Read every value below as a machine-learned estimate of what the stated method would give, not as a calculation or measurement. Some random noise has been added.

For an extra Fe atom between lattice sites at the interface between CaGe (CrB type) and Si(110) (remark: an idealized interface), the segregation energy (minimum dopant energy over interface sites minus its energy within the semiconductor) expected from ML-estimated r2SCAN is -1.75 eV.
In ML-estimated r2SCAN, the interface segregation energy (referenced to the dopant inside the semiconductor, negative if the best interface site attracts it) associated with Co at an interstitial site at an interface site in the Lu3Si5/Si(111) stack (remark: an idealized interface) is about -1.65 eV.
The ML-estimated r2SCAN value of the interface segregation energy for the Pd_i defect in the interfacial region of YSi/Ge(001) (remark: an idealized interface) is -1.3 eV.
System: the N-on-Si substitution at the interface that Si(111) forms with VIr3 (relaxed from COD 1538096) (remark: an idealized interface); functional: ML-estimated r2SCAN; best-site segregation energy: about -2.29 eV.
For an extra N atom between lattice sites at the boundary between Si(110) and a film of Ti3Cu4 (relaxed from COD 1525233) (remark: an idealized interface), the interface segregation energy (referenced to the dopant inside the semiconductor, negative if the best interface site attracts it) at the ML-estimated r2SCAN level of theory is about -2.7 eV.
Going by ML-estimated r2SCAN, the bulk-to-interface segregation energy for the Ru interstitial located at the Si(001)/Ta2Ni boundary (remark: an idealized interface) should be -2.4 eV.
The entry for As substituting for Si at the interface that Si(110) forms with Ta (remark: an idealized interface) records the ML-estimated r2SCAN segregation energy as about -0.89 eV.
Result for the F interstitial placed at the Bi-on-Si(111) interface (remark: an idealized interface), ML-estimated r2SCAN level, segregation energy per dopant atom: -2.11 eV.
